Machine-learning estimates, not calculations

ML-HSE06 gives the P_{Hf}–Sc_{Hf} center in monoclinic hafnium dioxide in P2₁/c an association energy for Fermi level at the host's own trapped hole's level (energy released on pairing) of 0.52 eV.
ML-estimated HSE06 gives Be on W's site next to Te on S's site in 2H-WS2 in P63/mmc (remark: shallow levels aren't counted) a (2−/3−) level's depth below the conduction band minimum of 0.38 eV.
estimated HSE06 predicts that the Al_{C}–Sb_{Si} center in 3C-silicon carbide has an association energy for neutral pair from neutral constituents (energy released on pairing) of 1.69 eV.
ML-HSE06 predicts that the Cᵢ–Fᵢ center in monoclinic zirconium oxide in P2₁/c (remark: shallow levels aren't counted) has a (3+/1+) level's depth below the conduction band minimum of 2.25 eV.
surrogate r2SCAN predicts that diffusion of the Te_{O}-V_{O} complex in zinc(II) oxide (ZnO) (net charge 0) has a migration barrier of 2.87 eV.
ML-HSE06 gives the Cl_{Te}–Cu_{Cd} center in cadmium telluride (CdTe) an association energy for (Cl_{Te}–Cu_{Cd}) (q = 0) formed from Cl_{Te} (q = +1) + Cu_{Cd} (q = -1) (energy released on pairing) of 0.51 eV.
estimated HSE06 gives the F_{O}–K_{In} center in c-indium sesquioxide (remark: shallow levels aren't counted) a (2+/1+) level's depth below the conduction band minimum of 2.51 eV.
surrogate HSE06 predicts that Nb on In's site next to a vacancy of In in zinc-blende InP in F-43m has an association energy for (Nb_{In}–V_{In}) (q = +1) formed from Nb_{In} (q = +2) + V_{In} (q = -1) (energy released on pairing) of 1 eV.
surrogate HSE06 predicts that the Na_{Ga}–Beᵢ center in gallium(III) nitride (GaN) has an association energy for neutral pair from neutral constituents (energy released on pairing) of 7.76 eV.
ML-predicted HSE06 predicts that the V_{Al}–Coᵢ center in sapphire (aluminium oxide) (remark: shallow levels aren't counted) has a (2+/1+) level's depth below the conduction band minimum of 7.09 eV.
surrogate HSE06 predicts that F on O's site next to Lu on Mg's site in MgO in Fm-3m has an association energy for (F_{O}–Lu_{Mg}) (q = 0) formed from F_{O} (q = +1) + Lu_{Mg} (q = 0) + e⁻ (energy released on pairing) of 0.77 eV.
ML-r2SCAN gives diffusion of the Y_{C}-V_{C} complex in carbon (C) in Fd3̄m (diamond-cubic, triply positive) a migration barrier of 8.37 eV.
estimated HSE06 predicts that the B_{Ge}–Naᵢ center in germanium (Ge) has an association energy for Fermi level in the middle of the gap (energy released on pairing) of 0.26 eV.
ML-estimated HSE06 predicts that the Pt_{Si}–Niᵢ center in silicon (Si) has an association energy for (Pt_{Si}–Niᵢ) (q = +1) formed from Pt_{Si} (q = +1) + Niᵢ (q = 0) (energy released on pairing) of 0.39 eV.
surrogate r2SCAN predicts that zirconium diffusing interstitially in boron arsenide (BAs) in F4̄3m (zinc-blende, singly positive) has a migration barrier of 2.99 eV.
ML-HSE06 gives the Y_{Zn}–Mnᵢ center in zinc-blende ZnS in F4̄3m an association energy for (Y_{Zn}–Mnᵢ) (q = +3) formed from Y_{Zn} (q = +1) + Mnᵢ (q = +2) (energy released on pairing) of -0.68 eV.
ML-predicted HSE06 gives the As_{Al}–V_{O} center in rhombohedral lanthanum aluminum oxide in R3̄c (remark: shallow levels aren't counted) a (1+/0) level's depth below the conduction band minimum of 1.5 eV.
ML-HSE06 gives the Be_{Si}–C_{Si} center in α-quartz silicon dioxide an association energy for (Be_{Si}–C_{Si}) (q = -1) formed from Be_{Si} (q = -1) + C_{Si} (q = 0) (energy released on pairing) of 0.9 eV.
ML-HSE06 gives the Mg_{Ge}–S_{O} center in rutile germanium oxide an association energy for (Mg_{Ge}–S_{O}) (q = -2) formed from Mg_{Ge} (q = -2) + S_{O} (q = 0) (energy released on pairing) of 0.17 eV.
surrogate HSE06 gives the Fe_{Ga}–Mn_{Ga} center in beta-gallia in C2/m (remark: shallow levels aren't counted) a (1+/0) level relative to the valence band maximum of 1.73 eV.
ML-estimated HSE06 predicts that the Al_{Hf}–W_{Hf} center in ordered Hf₀.₅Zr₀.₅O₂ in Pc (ordered alloy phase) (remark: shallow levels aren't counted) has a (4−/5−) level relative to the valence band maximum of 5.39 eV.
surrogate r2SCAN gives tantalum diffusing interstitially in silicon nitride (Si₃N₄) in P6₃/m (β-phase, singly positive) a migration barrier of 0.99 eV.
ML-estimated HSE06 gives the K_{Sn}–S_{O} center in tetragonal stannous oxide (remark: shallow levels aren't counted) a (1+/0) level relative to the valence band maximum of 0.33 eV.
ML-estimated HSE06 gives the Hf_{Si}–P_{Si} center in zirconium orthosilicate (ZrSiO₄) in I4₁/amd (remark: shallow levels aren't counted) a (1+/1−) level's depth below the conduction band minimum of 1.03 eV.
surrogate HSE06 predicts that the As_{B}–Nb_{B} center in hexagonal boron nitride has an association energy for (As_{B}–Nb_{B}) (q = -2) formed from As_{B} (q = 0) + Nb_{B} (q = -2) (energy released on pairing) of 1.58 eV.
surrogate HSE06 gives the B_{Y}–Hᵢ center in cubic yttrium(III) oxide an association energy for (B_{Y}–Hᵢ) (q = +1) formed from B_{Y} (q = 0) + Hᵢ (q = +1) (energy released on pairing) of 1.07 eV.